Properties predicted by machine learning (not calculations):

ML-r²SCAN run on Co-Ag-Al compound Co2AgAl3 (P4/mmm) finished: 650 nm reflectance = 49.2 %